Learned estimates of DFT results for materials that may not exist (not calculations):

ML-r2SCAN meta-GGA gives La2Y3N4 in C2/m an intraband plasma frequency of 2.73 eV.
ML-r2SCAN meta-GGA gives hexagonal Zr3RuIr2In3 in P-62m a G of 57 GPa.
ML-RPBE predicts that the (211) surface of VFePd2 in P4/mmm has a work function Φ of 4.27 eV.
ML-r2SCAN+rVV10 predicts that the TiC (100)/1L SnSe2 junction has an unrelaxed work of adhesion of 0.62 J m-2.
ML-r2SCAN+rVV10 with HSE06 band edges predicts that BaCu2S2 (100) [Pnma] grown on AlN (10-10) [P6_3mc] has a valence band offset (BaCu2S2 relative to AlN) of 1.78 eV.
ML-r2SCAN with hybrid band edges predicts that an a-Sc0.8Zn0.2O1.4/1L WS2 gate stack (remark: a learned potential made the glass; this method failed a lab check) has a conduction band offset (barrier for electrons) of 2.24 eV.
ML-r2SCAN meta-GGA gives ReSi on ZnO (0001) an interface energy of -0.59 J m-2.
ML-GGA-PBEsol gives tetragonal Pd3Cu13 in P4/mmm a predicted energy gap of 0.00 eV.
ML-r2SCAN+U gives Ni2TiO4 in Fd-3m an effective mass of electrons of 2.76 m₀.
ML-r2SCAN meta-GGA gives the (010) surface of triclinic Sr5Mo2N7 in P-1 (from the bulk band edges) an ionization potential (IP) of 1.90 eV.
ML-r2SCAN+rVV10 predicts that hexagonal Pt2ZrSe4 in P6_3/mmc has a bulk modulus B_0 of 59 GPa.
ML-HSE06 hybrid DFT predicts that trigonal Rb5Sr2Ca3As5Cl30 in P-31c has a predicted energy gap of 4.28 eV.